Predictions of a model fitted to DFT for known or invented materials (not calculations):

Within ML-HSE06, an As dopant on a Ge site in Ge7Si25 (#1) (remark: further charges may be stable) is found to have a transition level above valence band (+1/0) of 1.05 eV.